These calculated values have been blurred a little, so none is exact

According to approximate HSE06, a Zr_Hf substitution in monoclinic HfO2 (space group P21/c) has a transition level above valence band (0/-1) of 5.95 eV.